| crystal | symmetry | case | theory | remark | result |
|---|---|---|---|---|---|
| monoclinic Ag2Ba2Te3 (1 0 -1) | C2/m | - | ML-r²SCAN | - | ionization energy 4.38 eV |
| monoclinic Nb2ZrZnO8 | P2 | substitutional Li on the Zn site (Li_Zn), at the defect's most favorable μ limit | ML-r2SCAN with HSE06 band edges | further charges may be stable | formation energy with Fermi level in mid gap 0.28 eV |